Estimated by a model fitted to DFT

alumina (R-3c, no. 167), diffusion of aluminum-site iron via aluminum vacancies, corundum, 2- charge state; surrogate DFT (r2SCAN); migration barrier 2.57 eV
monoclinic hafnium oxide, complex of a lanthanum substitutional on hafnium and interstitial nitrogen; ML-hybrid DFT (HSE06) (remark: shallow levels aren't counted); transition level ε(2-/4-) measured down from the CBM 1.77 eV
beta-Ga2O3 (C2/m), Ag on Ga's site next to Mg on Ga's site; surrogate hybrid DFT (HSE06) (remark: shallow levels aren't counted); transition level ε(0/1-) measured down from the CBM 3.06 eV
gallium nitride, complex of a silicon substitutional on gallium and a gallium vacancy defect; estimated hybrid DFT (HSE06); pair binding energy for Fermi level at the valence band maximum (> 0 is attractive) -0.3 eV
α-quartz silica (P3221, no. 154), complex of a nitrogen substitutional on oxygen and a silicon vacancy defect; estimated hybrid DFT (HSE06); pair binding energy for N_O^{0} + v_Si^{0} → (N_O-v_Si)^{0} (> 0 is attractive) 3.3 eV
4H-silicon carbide, complex of a magnesium substitutional on carbon and interstitial hydrogen; surrogate hybrid DFT (HSE06) (remark: shallow levels aren't counted); transition level ε(2+/1+) measured from the VBM 0.39 eV
silicon, complex of interstitial copper and interstitial lithium; estimated hybrid DFT (HSE06); pair binding energy for Cu_i^{0} + Li_i^{1+} → (Cu_i-Li_i)^{1+} (> 0 is attractive) 0.2 eV